Estimated by a model fitted to DFT

Compound  Theory  Remark  Work of separation [J/m^2]
monoclinic CoGe(110)/orthorhombic NiB(010) junction  surrogate r²SCAN+rVV10  -  3.3
cubic Cs2ZrCl6(111)/tetragonal ThSiO4(100) junction  surrogate r²SCAN+rVV10  -  0.6
P4/mmm FePt(001) on C2/c Bi2Ti4O11(201)  surrogate r²SCAN+rVV10  this method failed a lab check: work of separation  2.2
R-3m Al4C3(0001) on P4mm BaTiO3(100)  surrogate r²SCAN+rVV10  -  1.8
hexagonal PdTe(10-10)/tetragonal V3B2(100) junction  surrogate r²SCAN+rVV10  -  2.7
cubic NaBr(110)/cubic CuI(110) junction  surrogate r²SCAN+rVV10  -  0.5
cubic TbZn(100)/cubic BAs(100) junction  surrogate r²SCAN+rVV10  this method failed a lab check: work of separation  3.1
P63/mmc Mg(0001) on C2/m Y2Si2O7(110)  surrogate r²SCAN+rVV10  this method failed a lab check: work of separation  0.7
I-42d ZnSnSb2(110) on Fm-3m KCl(100)  surrogate r²SCAN+rVV10  -  0.2
P63/mmc Ru(0001) on R-3m BaNiF6(11-20)  surrogate r²SCAN+rVV10  this method failed a lab check: work of separation  2.1
cubic Ta(100)/tetragonal In(101) junction  surrogate r²SCAN+rVV10  -  2.9
P-3m1 PdTe2(0001) on P63/mmc Ti(10-10)  surrogate r²SCAN+rVV10  -  3